{"compound": "GaSiTaO6", "space_group": "P4_2nm", "method": "ML-r2SCAN+U shifted to the HSE06 gap", "ordinary-ray index of refraction at a wavelength of 589 nm": 2.04}
{"compound": "CsBe2SbF8", "space_group": "P-3", "method": "ML-r2SCAN shifted to the HSE06 gap", "ordinary-ray index of refraction at a wavelength of 589 nm": 1.53}
{"compound": "C2Ti3(PO4)6", "space_group": "R3", "method": "ML-r2SCAN shifted to the HSE06 gap", "ordinary-ray index of refraction at a wavelength of 589 nm": 1.82}
{"compound": "CsInThCl6", "space_group": "P312", "method": "ML-r2SCAN+rVV10 shifted to the HSE06 gap", "ordinary-ray index of refraction at a wavelength of 589 nm": 1.76}
{"compound": "Zr2Pd2InSb", "space_group": "I-42d", "method": "ML-r2SCAN shifted to the HSE06 gap", "ordinary-ray index of refraction at a wavelength of 589 nm": 4.89}
{"compound": "paralstonite BaCa(CO3)2", "method": "ML-r2SCAN shifted to the HSE06 gap", "ordinary-ray index of refraction at a wavelength of 589 nm": 1.70}
{"compound": "Cs2CoH4", "space_group": "I4/mmm", "method": "ML-r2SCAN shifted to the HSE06 gap", "ordinary-ray index of refraction at a wavelength of 589 nm": 1.89}
{"compound": "NaAgTiF6", "space_group": "P312", "method": "ML-r2SCAN shifted to the HSE06 gap", "ordinary-ray index of refraction at a wavelength of 589 nm": 1.58}